## LiAlSi2As4 in P-42c, No. 112, substitutional ruthenium impurity at the lithium site (Ru_Li)
ML-r2SCAN+rVV10 with HSE06 band edges results
remark: further charges may be stable
(+/0) thermodynamic transition level above the valence band edge: 0.68 eV